Properties predicted by machine learning:

Sn(100) contact to 1L PtSe₂ by ML-r2SCAN+rVV10 with HSE06 band edges (remark: this method failed a lab check) → electron Schottky barrier 0.7 eV
monolayer GaS on NiSi2(110) by ML-r2SCAN+rVV10 with HSE06 band edges (remark: this method failed a lab check) → electron Schottky barrier 1.1 eV
TaS₂ contact to 1L PtTe₂ by ML-r2SCAN+rVV10 with HSE06 band edges (remark: this method failed a lab check) → electron Schottky barrier 1.1 eV
Au(111) contact to 1L SnO by ML-r2SCAN+rVV10 with HSE06 band edges (remark: this method failed a lab check) → electron Schottky barrier 1.5 eV
As(0001) contact to 1L PtS₂ by ML-r2SCAN+rVV10 with HSE06 band edges (remark: this method failed a lab check) → electron Schottky barrier 0.4 eV
RhTe₂ contact to 1L WSSe (S side down) by ML-r2SCAN+rVV10 with HSE06 band edges (remark: this method failed a lab check) → electron Schottky barrier 0.9 eV
HfTe₂ contact to 1L PtTe₂ by ML-r2SCAN+rVV10 with HSE06 band edges (remark: this method failed a lab check) → electron Schottky barrier 0.8 eV
Rh(111) contact to 1L SnSe by ML-r2SCAN+rVV10 with HSE06 band edges (remark: this method failed a lab check) → electron Schottky barrier 0.6 eV
Pd(100) contact to 1L PdSe₂ by ML-r2SCAN+rVV10 with HSE06 band edges (remark: this method failed a lab check) → electron Schottky barrier 1.0 eV
monolayer InSe on Cr(110) by ML-r2SCAN+rVV10 with HSE06 band edges (remark: this method failed a lab check) → electron Schottky barrier 0.9 eV
Zn(101̄0) contact to 1L PtTe₂ by ML-r2SCAN+rVV10 with HSE06 band edges (remark: this method failed a lab check) → electron Schottky barrier 0.7 eV
IrO₂(110) contact to 1L WSe₂ by ML-r2SCAN+rVV10 with HSE06 band edges (remark: this method failed a lab check) → electron Schottky barrier 1.7 eV
monolayer GaSe on CoSi2(111) by ML-r2SCAN+rVV10 with HSE06 band edges (remark: this method failed a lab check) → electron Schottky barrier 1.8 eV
monolayer PdSe2 on RhTe2 by ML-r2SCAN+rVV10 with HSE06 band edges (remark: this method failed a lab check) → electron Schottky barrier 1.2 eV
monolayer ZrS3 on ZrTe2 by ML-r2SCAN+rVV10 with HSE06 band edges (remark: this method failed a lab check) → electron Schottky barrier 0.4 eV
RhTe₂ contact to 1L BiOBr by ML-r2SCAN+rVV10 with HSE06 band edges (remark: this method failed a lab check) → electron Schottky barrier 0.2 eV
Ru(0001) contact to 1L h-BN by ML-r2SCAN+rVV10 with HSE06 band edges (remark: this method failed a lab check) → electron Schottky barrier 2.9 eV
VTe₂ contact to 1L BiOCl by ML-r2SCAN+rVV10 with HSE06 band edges (remark: this method failed a lab check) → electron Schottky barrier 0.2 eV
Ni(100) contact to 1L PdS₂ by ML-r2SCAN+rVV10 with HSE06 band edges (remark: this method failed a lab check) → electron Schottky barrier 0.8 eV
1T-TaS₂ contact to 1L PtS₂ by ML-r2SCAN+rVV10 with HSE06 band edges (remark: this method failed a lab check) → electron Schottky barrier 1.0 eV
PtTe contact to 1L GeSe by ML-r2SCAN+rVV10 with HSE06 band edges (remark: this method failed a lab check) → electron Schottky barrier 1.4 eV
ZrC(100) contact to 1L ZrS₃ by ML-r2SCAN+rVV10 with HSE06 band edges (remark: this method failed a lab check) → electron Schottky barrier 0.0 eV
Pd(100) contact to 1L BiOBr by ML-r2SCAN+rVV10 with HSE06 band edges (remark: this method failed a lab check) → electron Schottky barrier -0.2 eV
monolayer InSe on Pt(111) by ML-r2SCAN+rVV10 with HSE06 band edges (remark: this method failed a lab check) → electron Schottky barrier 0.7 eV
VS₂ contact to 1L MoTe₂ by ML-r2SCAN+rVV10 with HSE06 band edges (remark: this method failed a lab check) → electron Schottky barrier 1.3 eV
monolayer WSe2 on Ag(100) by ML-r2SCAN+rVV10 with HSE06 band edges (remark: this method failed a lab check) → electron Schottky barrier 0.6 eV
Ga(010) contact to 1L MoS₂ by ML-r2SCAN+rVV10 with HSE06 band edges (remark: this method failed a lab check) → electron Schottky barrier 0.5 eV
NiSi₂(110) contact to 1L ZrNCl by ML-r2SCAN+rVV10 with HSE06 band edges (remark: this method failed a lab check) → electron Schottky barrier 0.3 eV
Ir(100) contact to 1L phosphorene by ML-r2SCAN+rVV10 with HSE06 band edges (remark: this method failed a lab check) → electron Schottky barrier 0.3 eV
Cu₃Au(111) contact to 1L MoTe₂ by ML-r2SCAN+rVV10 with HSE06 band edges (remark: this method failed a lab check) → electron Schottky barrier 0.5 eV
monolayer PtSe2 on AuIn2(111) by ML-r2SCAN+rVV10 with HSE06 band edges (remark: this method failed a lab check) → electron Schottky barrier 0.8 eV
monolayer α-In2Se3 (octahedral In down) on Re(10-10) by ML-r2SCAN+rVV10 with HSE06 band edges (remark: this method failed a lab check) → electron Schottky barrier 0.1 eV